# Values estimated by a neural network for known or invented materials

rhombohedral YNaTeSe in R3m, rhombohedral; ML-r2SCAN and r2SCAN+rVV10; static dielectric constant ε0: 13.5
hexagonal ZnBeZr₆PCl₁₃ in P6₃/mmc, hexagonal; ML-r²SCAN; static dielectric constant ε0: 9.1
monoclinic LaSrP₂Se₇O in C2/c, monoclinic; ML-r²SCAN; static dielectric constant ε0: 10.5
tetragonal AlAsSe₄ in P4̄2c, tetragonal; ML-r2SCAN and r2SCAN+rVV10; static dielectric constant ε0: 7.6
trigonal HgSm₂O₄ in P3̄m1, trigonal; ML-r2SCAN+U, with PBEsol's ε∞; static dielectric constant ε0: 11.8
LuBi2O4Br in P4/mmm; ML-r²SCAN; static dielectric constant ε0: 23.6
cubic ZrMg₆O₈ in Fm3̄m, cubic; ML-r²SCAN; static dielectric constant ε0: 11.7
monoclinic MgN₂H₄Te in P2₁, monoclinic; ML-r2SCAN and r2SCAN+rVV10; static dielectric constant ε0: 5.90
tetragonal SmSF in P4/nmm, tetragonal; ML-r²SCAN; static dielectric constant ε0: 15.3
cubic Ca₃SiO in Pm3̄m, cubic; ML-r²SCAN; static dielectric constant ε0: 32.3
orthorhombic CaCN₂ in Pnnm, orthorhombic; ML-r2SCANh; static dielectric constant ε0: 7.5
CsFe(SO4)2 in R-3m; ML-r2SCAN and HSE06; static dielectric constant ε0: 7.8
tetragonal V₂InLaO₈ in I4̄m2, tetragonal; ML-r²SCAN; static dielectric constant ε0: 17.1
orthorhombic WTi₃N₆ in Cmc2₁, orthorhombic; ML-r²SCAN; static dielectric constant ε0: 45.1
trigonal HfCs₂F₆ in P3̄m1, trigonal; ML-r2SCAN0; static dielectric constant ε0: 7.0
triclinic PaCo₃O₆ in P1̄, triclinic; ML-r2SCAN+U and HSE06; static dielectric constant ε0: 15.0
rhombohedral Cs₂CdSe₂O₆ in R3̄m, rhombohedral; ML-r²SCAN; static dielectric constant ε0: 8.3
CuNiO2 in C2/m; ML-r2SCAN+U and HSE06; static dielectric constant ε0: 10.2
monoclinic Ba₂SiTe₄ in P2₁, monoclinic; ML-r2SCAN and r2SCAN+rVV10; static dielectric constant ε0: 12.7
triclinic K₂O₂H₂SeCl₄ in P1̄, triclinic; ML-r²SCAN; static dielectric constant ε0: 8.2
triclinic W₂HgSmO₈ in P1̄, triclinic; ML-r2SCANh; static dielectric constant ε0: 13.0
triclinic KHTeO₃ in P1̄, triclinic; ML-r2SCAN and HSE06; static dielectric constant ε0: 7.7
Au2SbS2 in C2/m; ML-r2SCAN and r2SCAN+rVV10; static dielectric constant ε0: 12.5
monoclinic MnN₂O₆ in C2/m, monoclinic; ML-r2SCAN+U and HSE06; static dielectric constant ε0: 6.16